Estimated by a model fitted to DFT

crystal  method  remark  work of separation [J/m²]
Ag(001) on MoSi2(101) (molybdenum disilicide structure)  ML-estimated r2SCAN+rVV10  this method has passed no lab check, and failed one on pairs that react  2.37